Approximate values: calculated results with some random noise added.

Approximate HSE06 puts the energy at the substitutional site in the second Si atomic layer relative to the main interface site for substitutional Se on the Si site at the GaP/Si(001) interface (1.69×10¹⁴ per cm²) at 0.0 eV.
Question: For Zr migration by the interstitial mechanism in GeO2 (P3121, α-quartz, charge +2) (remark: At the highest saddle the closed shell isn't the lowest electronic state), what is the three-dimensional diffusion barrier (upper limit) in approximate r²SCAN? Answer: about 2.48 eV.
System: Al on Zr's site next to C on O's site in HfZrO4 (Pc, an ordered alloy); functional: approximate r²SCAN; ΔE relative to the closest pair (lowest found, q = -3, d = 4.47 Å): about -0.04 eV.
In approximate r²SCAN, the upper bound on the migration barrier in the (1 0 0) plane associated with nickel diffusing interstitially in orthorhombic Si2N2O (Cmc2_1, no. 36, neutral charge state) is about 2.14 eV.
Turning to Rh(111) on CaMoO4(001) (scheelite structure) (remark: this method failed a lab check: a work of adhesion's change between two substrates), the approximate r²SCAN+rVV10 interface separation energy amounts to about 0.67 J/m².
Approximate r²SCAN puts the three-dimensional diffusion barrier (upper limit) for v_Al-mediated Sn_Al diffusion in corundum Al2O3 (R-3c, no. 167, 2- charge state) (remark: 1 of the search's elastic bands or relaxations gave no result, which could hide a lower path) at 2.42 eV.
Modelling ruthenium diffusing interstitially in hexagonal La2O3 (P-3m1, no. 164, 2+ charge state) (remark: If the spin changes on the way, to 2 unpaired electrons, the barrier in r2SCAN could be as low as 2.71 eV; If the spin changes on the way, to 2 unpaired electrons, the barrier in HSE06 could be as low as 2.69 eV) with approximate r²SCAN, one finds that the migration energy for two-dimensional diffusion in the (0 0 1) plane is 2.9 eV.
The value we adopt for the approximate r²SCAN three-dimensional diffusion barrier (upper limit) of boron diffusing interstitially in bulk 2H-WSe2 (P6_3/mmc, no. 194, 1+ charge state) is about 1.67 eV.
The value we adopt for the approximate r²SCAN 3D migration energy barrier Em of v_Zn-mediated Cu_Zn diffusion in zincblende ZnSe (F-43m, no. 216, 2- charge state, unpaired electrons: 1) is about 1.6 eV.
Note that the approximate r²SCAN with HSE06 band edges barrier height ΦBp for La2Sn5 in contact with AlSb(001) (remark: this method failed its lab check) is 1.2 eV.
Turning to a phosphorus–nitrogen defect pair (P_Si–N_C) in 3C-SiC, the approximate HSE06 complex binding energy (energy released on pairing) for neutral defects amounts to -0.36 eV.
Next is a titanium–nitrogen defect pair (Ti_Zr–N_O) in monoclinic ZrO2, where approximate HSE06 puts the metastable transition level ε(0/−1) measured down from the CBM at 3.4 eV.
Modelling a fluorine–arsenic defect pair (F_O–As_Si) in α-quartz SiO2 (P3_221, no. 154) with approximate r²SCAN, one finds that the transition level ε(+2/0) measured from the VBM is about 0.7 eV.
Checked the approximate HSE06 complex binding energy (energy released on pairing) for (Be_Ga-Sn_Ga)⁺¹ formed from Be_Ga⁰ + Sn_Ga⁺¹ for a tin–beryllium defect pair (Sn_Ga–Be_Ga) in monoclinic Ga2O3 and got -0.10 eV.
As for As_Ge or As_Si at the Si0.5Ge0.5/Si(110) interface (1.19×10¹⁴ per cm²) (remark: the alloy is an ordered stand-in), the E(solute at interface) − E(solute in bulk Si0.5Ge0.5) with approximate r²SCAN comes out at about 0.01 eV.
The approximate r²SCAN+rVV10 data give the work of separation per unit area for a rhombohedral SrCN2(01-12)/trigonal CaMg2Sb2(0001) junction as about 0.73 J/m².
Checked the approximate r²SCAN+rVV10 work of separation per unit area for a tetragonal TiAl(110)/cubic ZnS(110) junction (remark: this method failed a lab check: work of separation) and got about 1.2 J/m².
Checked the approximate r²SCAN+rVV10 with HSE06 band edges barrier height ΦBp for an orthorhombic PtGe2(010) contact to monoclinic ZrO2(11-1) (remark: this method failed a lab check: a barrier's change between two metals on one substrate) and got 4.2 eV.
